These calculated values have been blurred a little, so none is exact

At the approximate HSE06 level, the complex formed by a C substitutional on O and a Ca substitutional on Hf in monoclinic hafnia (P2₁/c, #14) shows a binding energy of the complex for (C_O–Ca_Hf)²⁺ from C_O⁴⁺ + Ca_Hf²⁻ (energy cost of separating the pair) of 2.57 eV.